Throughout this document, values are a machine-learned model's estimates of what the named functional would produce, not calculations or measurements. Some random noise has been added.

In estimated hybrid DFT (HSE06), the binding energy (neutral defects, > 0 is attractive) associated with interstitial Nb next to interstitial Zr in zinc-blende SiGe (F-43m, an ordered alloy) is about 1.03 eV.
Question: For the (F(i)–Mo(i)) defect complex in C (Fd-3m), what is the binding energy (positive if they attract) (between neutral defects) in estimated hybrid DFT (HSE06)? Answer: 4.6 eV.
The value we adopt for the estimated hybrid DFT (HSE06) total complex binding energy (summed formation energies of the neutral constituents minus that of the neutral cluster) of the BeMgV complex in Si-I is 3.7 eV.
With the estimated DFT (r2SCAN) functional, the segregation energy per atom (most stable interface position minus a position inside the semiconductor) for a single Cl interstitial at the interface between AuSn and Si(110) (remark: an idealized interface) works out to -5.04 eV.
Within estimated DFT (r2SCAN), the bulk-to-interface transfer energy (dopant energy at the best interface site minus that in the semiconductor) for substitutional Ga on the Si site at the boundary between Si(110) and a film of IrO2 (remark: an idealized interface) comes to -0.5 eV.
This section concerns the Ga-Pd pair (GaGe–PdSi) in zinc-blende SiGe (ordered alloy), whose association energy (positive = bound) for neutral pair from neutral constituents in estimated hybrid DFT (HSE06) is 0.1 eV.
